Ti2Ir9Zn (space group P4/mmm), neutral vacant iridium site, Ir-rich by ML-r2SCAN → formation enthalpy 1.72 eV
CuSc2O(SO3)3 (space group Pmna), neutral vacant copper site, Cu-rich by ML-r2SCAN → formation enthalpy 2.67 eV
CuGaSiSe4 (space group I-4), neutral vacant selenium site, Se-rich by ML-r²SCAN+rVV10 → formation enthalpy 2.66 eV
BaV(AsO4)2 (space group C2/m), neutral vacant oxygen site, O-rich by ML-r²SCAN+U → formation enthalpy 1.98 eV
P2AsO6 (space group P42/mnm), neutral O vacancy, O-rich by ML-r²SCAN+U → formation enthalpy 2.30 eV
Sc5PdAl4 (space group P4/mmm), neutral vacant palladium site, Pd-rich by ML-r2SCAN → formation enthalpy 2.11 eV
In3Ag5B2Te5Se5 (space group C2), neutral In vacancy, In-rich by ML-r²SCAN+rVV10 → formation enthalpy 2.50 eV
Rb2NaLiO2 (space group Ibam), neutral vacant sodium site, Na-rich by ML-r2SCAN → formation enthalpy 2.65 eV
SbAs4HO13 (space group Pmmn), neutral vacant oxygen site, O-rich by ML-r2SCAN → formation enthalpy 1.85 eV
SrCu2ThPt4 (space group P2/m), neutral vacant platinum site, Pt-rich by ML-r2SCAN → formation enthalpy 1.86 eV
Cd2Ag4GeTe4PbSe4 (space group P-1), neutral Ag vacancy, Ag-rich by ML-r²SCAN+rVV10 → formation enthalpy 0.45 eV
Rb2NaPuO4 (space group P2/m), neutral vacant oxygen site, O-rich by ML-r2SCAN → formation enthalpy 4.37 eV
Ba2VN3 (space group Cmce), neutral vacant barium site, Ba-rich by ML-r2SCAN → formation enthalpy 4.84 eV
Ag3PTe4 (space group Pmn21), neutral vacant phosphorus site, P-rich by ML-r²SCAN+rVV10 → formation enthalpy 1.49 eV
Ta3Ti2GeN3 (space group R3), neutral N vacancy, N-rich by ML-r2SCAN → formation enthalpy 2.77 eV
Ba2BiScO6 (space group P21/c), neutral vacant oxygen site, O-rich by ML-r2SCAN → formation enthalpy 2.51 eV
WMo3S8 (space group P-6m2), neutral W vacancy, W-rich by ML-r²SCAN+rVV10 → formation enthalpy 7.00 eV
Co2N (space group Cmmm), neutral N vacancy, N-rich by ML-r2SCAN → formation enthalpy 0.22 eV
Sr2Ag6Rh (space group P-3m1), neutral vacant strontium site, Sr-rich by ML-PBEsol → formation enthalpy 2.73 eV
Pd3Au2Al4 (space group C2/m), neutral vacant aluminum site, Al-rich by ML-r2SCAN → formation enthalpy 1.05 eV
Sr3Fe2 (space group R-3), neutral vacant iron site, Fe-rich by ML-r2SCAN → formation enthalpy 0.36 eV
MgTl2O4 (space group P4122), neutral vacant oxygen site, O-rich by ML-r2SCAN → formation enthalpy 1.68 eV
NbFeCoGe (space group F-43m), neutral vacant iron site, Fe-rich by ML-r2SCAN → formation enthalpy 0.13 eV
Co8Mn7CrS16 (space group P-4), neutral Cr vacancy, Cr-rich by ML-r2SCAN → formation enthalpy 1.82 eV
InGaP2 (space group R3m), neutral vacant phosphorus site, P-rich by ML-r²SCAN+rVV10 → formation enthalpy 2.51 eV
MgTc3Se4 (space group P-1), neutral vacant selenium site, Se-rich by ML-r2SCAN → formation enthalpy 2.94 eV
CaBe8N6 (space group C2/m), neutral N vacancy, N-rich by ML-r2SCAN → formation enthalpy 5.30 eV
Ba(FeF4)(AsF6) (space group P-62m), neutral vacant fluorine site, F-rich by ML-r2SCAN → formation enthalpy 3.17 eV
KAsP2O7 (space group P-1), neutral vacant oxygen site, O-rich by ML-HSE06 → formation enthalpy 3.40 eV
Ti3CIr4 (space group Pmmm), neutral vacant iridium site, Ir-rich by ML-r2SCAN → formation enthalpy 1.86 eV
CAsO4 (space group I41/a), neutral O vacancy, O-rich by ML-r2SCAN → formation enthalpy 1.86 eV
Zr2Pd (space group I4/mmm), neutral vacant zirconium site, Zr-rich by ML-r2SCAN → formation enthalpy 2.78 eV